Pnma NiGe(101) on P42/m La2Pd2O5(111); ML-r²SCAN+rVV10 with HSE06 band edges (remark: this method failed a lab check); p-type SBH: 1.9 eV
P6/mmm YCo5(0001) on C2/m Ca3V2O8(11-2); ML-r²SCAN+rVV10 with HSE06 band edges (remark: this method failed a lab check); p-type SBH: 4.3 eV
Cmce Ga(001) on Pnma BaCu2S2(001); ML-r²SCAN+rVV10 with HSE06 band edges (remark: this method failed a lab check); p-type SBH: 0.7 eV
P4/mmm NbRu(101) on I-42d CuBSe2(110); ML-r²SCAN+rVV10 with HSE06 band edges (remark: this method failed a lab check); p-type SBH: 1.0 eV
hexagonal NiSb (0001)/tetragonal Ga2Te5 (100) Schottky contact, coincidence cell 2; ML-r²SCAN+rVV10 with HSE06 band edges (remark: this method failed a lab check); p-type SBH: 0.6 eV
P63/mmc Ru(10-10) on C2/m Ga2O3(100); ML-r²SCAN+rVV10 with HSE06 band edges (remark: this method failed a lab check); p-type SBH: 3.9 eV
α-V3S (100)/tetragonal Ba2PbO4 (001) Schottky contact; ML-r²SCAN+rVV10 with HSE06 band edges (remark: this method failed a lab check); p-type SBH: 2.7 eV
monoclinic Ta2Te3 (20-1)/tetragonal SnO2 (100) Schottky contact; ML-r²SCAN+rVV10 with HSE06 band edges (remark: this method failed a lab check); p-type SBH: 3.1 eV
P63/mmc Os(10-10) on R-3m BaTiF6(11-20); ML-r²SCAN+rVV10 with HSE06 band edges (remark: this method failed a lab check); p-type SBH: 5.9 eV
hexagonal Hf (10-10)/trigonal BaMg2Sb2 (0001) Schottky contact; ML-r²SCAN+rVV10 with HSE06 band edges (remark: this method failed a lab check); p-type SBH: 0.9 eV
fcc Cu (111)/orthorhombic Ca2SnO4 (101) Schottky contact; ML-r²SCAN+rVV10 with HSE06 band edges (remark: this method failed a lab check); p-type SBH: 3.0 eV
tetragonal MnAl (001)/zircon-type YVO4 (100) Schottky contact; ML-r²SCAN+rVV10 with HSE06 band edges (remark: this method failed a lab check); p-type SBH: 4.1 eV
cubic TiN (100)/rhombohedral NaErS2 (0001) Schottky contact; ML-r²SCAN+rVV10 with HSE06 band edges (remark: this method failed a lab check; 4f levels left out); p-type SBH: 1.7 eV
P6/mmm LaGa2(0001) on C2/c Ta2O5(110); ML-r²SCAN+rVV10 with HSE06 band edges (remark: this method failed a lab check); p-type SBH: 4.4 eV
α-Ta (100)/4H-CdBr2 (0001) [4H polytype] Schottky contact; ML-r²SCAN+rVV10 with HSE06 band edges (remark: this method failed a lab check); p-type SBH: 3.7 eV
tetragonal HfSiS (001)/trigonal Pr2O2Se (01-11) Schottky contact; ML-r²SCAN+rVV10 with HSE06 band edges (remark: this method failed a lab check; 4f levels left out); p-type SBH: 1.0 eV
cubic YH2 (111)/tetragonal HgCdTe2 (001) [zincblende (100)] Schottky contact; ML-r²SCAN+rVV10 with HSE06 band edges (remark: this method failed a lab check); p-type SBH: 0.8 eV
Pm-3m VTc(100) on Fm-3m CaO(100); ML-r²SCAN+rVV10 with HSE06 band edges (remark: this method failed a lab check); p-type SBH: 4.1 eV
cubic ScAl3 (100)/orthorhombic GeS (100) Schottky contact; ML-r²SCAN+rVV10 with HSE06 band edges (remark: this method failed a lab check); p-type SBH: 1.0 eV
I41md NbAs(001) on Cmcm InVO4(011); ML-r²SCAN+rVV10 with HSE06 band edges (remark: this method failed a lab check); p-type SBH: 3.6 eV
I41/amd WB(001) on P4/nmm SrHBr(001); ML-r²SCAN+rVV10 with HSE06 band edges (remark: this method failed a lab check); p-type SBH: 2.9 eV
cubic YZn (110)/monoclinic InNbO4 (010) Schottky contact; ML-r²SCAN+rVV10 with HSE06 band edges (remark: this method failed a lab check); p-type SBH: 4.2 eV
δ-Ni2Si (100)/hexagonal BeO (10-10) Schottky contact; ML-r²SCAN+rVV10 with HSE06 band edges (remark: this method failed a lab check); p-type SBH: 4.6 eV
orthorhombic Cu2GeTe3 (101)/wurtz-stannite AgCd2GaS4 (100) Schottky contact; ML-r²SCAN+rVV10 with HSE06 band edges (remark: this method failed a lab check); p-type SBH: 1.6 eV